Rough figures, taken from calculations and perturbed at random

approximate HSE06 run on 4H-SiC (P63mc), Sc-on-Si substitution in the first coordination shell of Cl occupying one C site finished: 0/-1 charge-state transition energy above the VBM = 3.22 eV
approximate HSE06 run on α-Al2O3, Ga on Al's site next to a vacancy of Al (remark: Ga_Al–v_Al can rearrange into a lower defect; v_Al can rearrange into a lower defect) finished: binding energy (positive if they attract) (Ga_Al(0) + v_Al(-1) → Ga_Al–v_Al(-1)) = 0.26 eV
approximate HSE06 run on monoclinic ZrO2 (P21/c), W_Zr substitution finished: transition level above valence band (0/-1) = 4.27 eV
approximate HSE06 run on wurtzite GaN (P63mc), nearest-neighbor pair of a S_N substitution and fluorine substituting for nitrogen finished: binding energy of the complex formed via F_N(+2) + S_N(+1) → F_N–S_N(+3) = -0.58 eV
approximate HSE06 run on HfO2 (Pca21), Si on Hf's site next to Sr on Hf's site (remark: the host may rearrange around Si_Hf–Sr_Hf(0)) finished: binding energy for all-neutral constituents = 1.68 eV
approximate HSE06 run on bixbyite In2O3, complex of F at an interstitial site and a single Sn atom replacing In at nearest-neighbour separation (remark: Sn_In–F_i(+1) is lower with its parts further apart) finished: ε(+1/0) above the valence band maximum = 0.38 eV
approximate r2SCAN run on MgO (Fm-3m), O-site Cl with an adjacent O vacancy, q = +3, rock-salt finished: rate-limiting migration barrier (in all three dimensions) = 1.81 eV
approximate HSE06 run on cubic Sc2O3 (Ia-3), nearest-neighbour pair of the Sc vacancy and N on the O sublattice finished: +4/+2 level relative to the VBM = 0.8 eV
approximate HSE06 run on β-Ga2O3, substitutional Li on the Ga sublattice finished: 0/-1 level, VBM-referenced = 1.54 eV
approximate HSE06 run on YOF (R-3m), interstitial C diffusion, rhombohedral, charge +4 (remark: In r2SCAN a form with the displaced host atom further from the guest, or the host further rearranged, lies up to 0.2 eV below the lowest compact form; In r2SCAN the search met a form with two or more host atoms on other elements' sites, 1.8 eV under the path's top) finished: rate-limiting migration barrier (within the (0 0 1) plane) = 1.11 eV
approximate r2SCAN run on Ag (Fm-3m), substitutional Mg on the Ag sublattice diffusing with a Ag vacancy, fcc finished: diffusion barrier (in all three dimensions) = 0.34 eV
approximate HSE06 run on cubic BN, C_B-V_N complex (remark: C_B–v_N can rearrange into a lower defect) finished: +1/0 thermodynamic level below the CBM = 2.36 eV
approximate HSE06 run on ZB GaAs, complex of zinc at a gallium site and substitutional zinc on the gallium sublattice finished: binding energy when E_F lies at the valence band's top = 0.05 eV
approximate HSE06 run on wurtzite AlN, nearest-neighbor pair of a nitrogen interstitial and substitutional boron on the aluminum sublattice finished: ε(0/-1) above the valence band maximum = 2.53 eV
approximate HSE06 run on silicon, complex of S replacing a Si atom and Se at a Si site finished: transition level above valence band (+1/0) = 0.97 eV
approximate r2SCAN run on fcc Au, F atom at an interstitial site finished: energy barrier for diffusion (excluding formation) (in all three dimensions) = 0.14 eV